# Values estimated by a neural network

When amorphous 63HfO2-27TiO2-10SiO2 (mol%) is calculated with ML-r²SCAN+rVV10 (remark: a learned potential made the glass), the formation energy is -3.5 eV/atom.

We ran ML-r²SCAN+rVV10 on the cubic Cu(100)/orthorhombic OsAs2(001) interface (remark: this method failed a lab check) and found that its work of interfacial separation is 2.8 J/m^2.

When Pnma ZrPtGe(001) on P63/mmc LaSeF(10-10) is calculated with ML-r²SCAN+rVV10 with HSE06 band edges (remark: this method failed a lab check), the n-type SBH is 0.5 eV.

When InCo3SiPd4 in Imm2 is calculated with ML-DFT (r2SCAN), the plasma frequency is 4.1 eV.

We ran ML-r²SCAN+rVV10 on the Sb(0001)/MoTe2 monolayer junction and found that its unrelaxed W_sep is 0.3 J/m^2.

When the (0001) surface of Sr2MgSn6 in P-3m1 is calculated with ML-DFT (r2SCAN), the work function is 3.7 eV.

We ran ML-r²SCAN+rVV10 on the (1 0 2) surface of CdZn3Te4 in I-42m and found that its ionization energy is 5.5 eV.

We ran ML-r²SCAN+rVV10 with HSE06 band edges on a film of CoAl(110) on La2SiO5(100) and found that its n-type SBH is 2.7 eV.